Values estimated by a neural network for possibly hypothetical materials (not simulated directly)

Calculations on trigonal PbSnMoO6 in P3, #143 with ML-DFT-r2SCAN yield an energy of formation of -1.82 eV/atom. With ML-DFT-r2SCAN, we obtain for orthorhombic Y2NiIrSi4 in Amm2, #38 an energy of formation of -0.93 eV/atom.